# Machine-learning estimates for materials that may not exist (not calculations)

## MnTe₆VW in No. 156
ML-r²SCAN results
reflectance at 633 nm: 39 %

## Al₄CuGa₃Sr₂ in No. 115
ML-r²SCAN results
reflectance at 633 nm: 55 %

## Cr₂IrRu₅ in No. 38
ML-r²SCAN results
reflectance at 633 nm: 64 %

## LaMg4Co in Pmma
ML-r²SCAN results
reflectance at 633 nm: 62 %

## CoPtTaV in No. 35
ML-r²SCAN results
reflectance at 633 nm: 59 %

## Fe₂Nb₃Rh₂V₂ in No. 47
ML-r²SCAN results
reflectance at 633 nm: 63 %

## RhPdSc2 in I-4m2
ML-r²SCAN results
reflectance at 633 nm: 54 %

## ScSrY₂ in No. 123
ML-r²SCAN results
reflectance at 633 nm: 57 %

## V2Ru in P-3m1
ML-r²SCAN results
reflectance at 633 nm: 62 %

## GePtRh₂ in No. 140
ML-r²SCAN results
reflectance at 633 nm: 60 %

## CeNiZn in I41md
ML-r²SCAN results
reflectance at 633 nm: 58 %

## Al₁₉PtTh₅ in No. 107
ML-r²SCAN results
reflectance at 633 nm: 63 %

## Cu₆Sn₂Zn in No. 65
ML-r²SCAN results
reflectance at 633 nm: 75 %

## AgSb₃V in No. 12
ML-r2SCAN+rVV10 results
reflectance at 633 nm: 57 %

## ordered Sr₀.₂₅Ca₀.₇₅Pd₂ in No. 160
ML-r²SCAN results
reflectance at 633 nm: 62 %

## Y4ZrMn3Ni8 in Pmma
ML-r²SCAN results
reflectance at 633 nm: 57 %

## Au₂CuSc₃Zn₃ in No. 189
ML-r²SCAN results
reflectance at 633 nm: 60 %

## AsMgNi in No. 166
ML-r²SCAN results
reflectance at 633 nm: 35 %

## Rh₂Sn₃Y₂ in No. 12
ML-r²SCAN results
reflectance at 633 nm: 50 %

## Nd6FeSb2 in P-62m
ML-r2SCAN+rVV10 results
reflectance at 633 nm: 47 %

## PPd₈ in No. 139
ML-r²SCAN results
reflectance at 633 nm: 70 %

## TiMo2YC4 in P2/m
ML-r²SCAN results
reflectance at 633 nm: 49 %

## InNi₂Sr₂ in No. 65
ML-r²SCAN results
reflectance at 633 nm: 56 %

## Ca₄FSi in No. 123
ML-r²SCAN results
reflectance at 633 nm: 33 %

## La₃NiO₂ in No. 70
ML-r²SCAN results
reflectance at 633 nm: 41 %

## Al₂Ni₄Sr₃ in No. 12
ML-r²SCAN results
reflectance at 633 nm: 55 %

## C₂I₅La₄ in No. 12
ML-r2SCAN+rVV10 results
reflectance at 633 nm: 26 %

## Na2Zn5P in Cmcm
ML-r²SCAN results
reflectance at 633 nm: 54 %

## Co₂Ni₃P in No. 166
ML-r²SCAN results
reflectance at 633 nm: 61 %

## Au₂MgSr in No. 123
ML-r²SCAN results
reflectance at 633 nm: 65 %

## Al₉AuMoRu₄Si₄Sr₂ in No. 63
ML-r²SCAN results
reflectance at 633 nm: 45 %

## CoCuGa₂Ir₄ in No. 123
ML-r²SCAN results
reflectance at 633 nm: 53 %